Machine-learning estimates, not calculations

Q: What does surrogate HSE06 give for the 1NN complex of one Na atom in an interstitial position with Sb occupying one Al site in alpha-Al2O3 (space group R-3c)?
A: The neutral-state association energy is 1.88 eV.

Q: What does ML-estimated HSE06 hybrid DFT give for In on Zr's site next to interstitial vanadium (V, which isn't a vacancy) in monoclinic ZrO2 (space group P21/c)?
A: The association energy for (In_Zr-vanadium_i)⁻² formed from In_Zr⁻¹ + vanadium_i⁻¹ (energy cost of separating the pair) is 0.22 eV.

Q: What does ML-estimated HSE06 give for In in place of one Ga atom next to a Si atom occupying a Ga site in zinc-blende GaAs?
A: The pair binding energy at total charge +1 is 0.02 eV.

Task: estimate the ML-estimated HSE06 result for a Mn interstitial beside Sr substituting for Ca in CaF2 (space group Fm-3m).
Answer: energy lowering upon pairing, Sr_Ca(0) + Mn_i(0) → Sr_Ca–Mn_i(0) 0.19 eV

Q: What does estimated HSE06 give for one Mn atom in an interstitial position paired with interstitial Fe at nearest-neighbour distance in wurtzite GaN (space group P63mc)?
A: The binding energy with the Fermi level at the conduction band's bottom is 0.64 eV.

Q: What does estimated HSE06 give for a complex of the N_C substitutional defect and substitutional Si on the C site at nearest-neighbour separation in diamond?
A: The energy gain upon N_C(0) + Si_C(0) → N_C–Si_C(0) is 1 eV.

Q: What does ML-HSE06 give for Hf at an In site next to Se on the O site in InGaZnO4 (space group P2/m) (an ordered alloy)?
A: The binding energy, neutral complex from neutral partners is -0.08 eV.

Task: estimate the ML-estimated HSE06 result for a nearest-neighbor pair of a Te_N substitution and Hf replacing a Si atom in β-Si3N4.
Answer: binding energy associated with Hf_Si(0) + Te_N(+2) → Hf_Si–Te_N(+2) 0.73 eV

Q: What does estimated HSE06 give for chlorine on the selenium site next to scandium at a tungsten site in bulk 2H-WSe2?
A: The energy lowering upon pairing, Cl_Se(+1) + Sc_W(-1) → Cl_Se–Sc_W(0) is 1.17 eV.

Task: estimate the surrogate HSE06 result for the Bi_Ge-Na_i pair in Ge-I.
Answer: binding energy in the neutral charge state 0.08 eV

Q: What does ML-estimated HSE06 give for the O vacancy next to interstitial Cr in β-Ga2O3 (space group C2/m)?
A: The binding energy with pair and constituents neutral is 0.75 eV.

Task: estimate the surrogate HSE06 result for In on Si's site next to Si on C's site in 4H-SiC.
Answer: binding energy (positive if they attract) (In_Si(0) + Si_C(+1) → In_Si–Si_C(+1)) 1.17 eV

Q: What does ML-estimated HSE06 give for the Ca_Mg-S_O complex in rock-salt MgO?
A: The binding energy (positive if they attract) (Ca_Mg(0) + S_O(0) → Ca_Mg–S_O(0)) is -0.06 eV.

Q: What does surrogate HSE06 give for a single Re atom replacing Si adjacent to the Ba-on-Si substitution in α-quartz SiO2?
A: The neutral-state association energy is 4.28 eV.

Q: What does ML-HSE06 give for the nearest-neighbour configuration of Cu at an interstitial site and S on the Si sublattice in zinc-blende SiGe (an ordered alloy)?
A: The binding energy (positive if they attract) (S_Si(0) + Cu_i(0) → S_Si–Cu_i(0)) is 0.94 eV.

Q: What does ML-predicted HSE06 give for Zn on Y's site next to interstitial O in C-type Y2O3?
A: The fixed-charge binding energy for Zn_Y(0) + O_i(0) → Zn_Y–O_i(0) is 0.9 eV.

Q: What does ML-estimated HSE06 give for a nearest-neighbor pair of substitutional Mg on the In sublattice and substitutional F on the P sublattice in zinc-blende InP?
A: The binding energy (positive if they attract) (Fermi level at the valence band's top) is 1.19 eV.

Q: What does ML-HSE06 give for substitutional Na on the Sc site directly beside Sb occupying one Sc site in bixbyite Sc2O3?
A: The binding energy (attraction positive) for Na_Sc(-2) + Sb_Sc(+2) → Na_Sc–Sb_Sc(0) is 1.21 eV.

Q: What does ML-predicted HSE06 give for a nearest-neighbor pair of interstitial iron and substitutional yttrium on the hafnium sublattice in HfZrO4 (space group Pc) (an ordered alloy)?
A: The binding energy for all-neutral constituents is 3.38 eV.

Task: estimate the ML-estimated HSE06 result for the first-neighbour pair formed by the Zn vacancy and As occupying one Zn site in cubic ZnTe.
Answer: binding energy (positive if they attract) (As_Zn(+1) + v_Zn(-2) → As_Zn–v_Zn(-1)) 0.71 eV

Q: What does surrogate HSE06 give for the Ag_Si-Pd_Si pair in silicon?
A: The neutral binding energy is 1.58 eV.

Q: What does estimated HSE06 give for a complex of substitutional Ag on the Zn sublattice and a Cl interstitial in zinc-blende ZnS?
A: The binding energy (positive if they attract) (between neutral defects) is 1.28 eV.

Q: What does surrogate HSE06 give for N on O's site next to N on O's site in monoclinic HfO2 (space group P21/c)?
A: The energy gain upon N_O(-1) + N_O(+2) → N_O–N_O(+1) is 2.34 eV.

Q: What does ML-predicted HSE06 give for Cl on O's site next to W on In's site in bixbyite In2O3?
A: The association energy for Cl_O(+1) + W_In(+3) + 2 e⁻ → Cl_O–W_In(+2) is -0.73 eV.